- ruthenium tetraphosphide (RuP4) (P-1, #2), (111) surface plane, from the bulk band edges: ML-r2SCAN ionization energy 5.4 eV
- ordered GaSb0.25P0.75 (P63mc, #186), (21-30) surface plane, from the bulk band edges: ML-HSE06 ionization energy 5.0 eV
- Ca4GeO5 (I4, #79), (130) surface plane, from the bulk band edges: ML-r²SCAN+rVV10 ionization energy 3.9 eV
- ZnBeTe2 (P3m1, #156), (01-12) surface plane, from the bulk band edges: ML-HSE06 ionization energy 5.5 eV
- lutetium orthotantalate (LuTaO4) (C2/c, #15), (22-1) surface plane, from the bulk band edges: ML-HSE06 ionization energy 8.4 eV
- MgZr2O5 (Cmcm), (001) surface, from the bulk band edges: ML-HSE06 ionization energy 7.0 eV
- FeCa3N3 (Cmcm, #63), (110) surface plane, from the bulk band edges: ML-r2SCAN ionization energy 2.3 eV
- TaTiScO6 (P-31c, #163), (10-12) surface plane, from the bulk band edges: ML-r2SCAN ionization energy 7.6 eV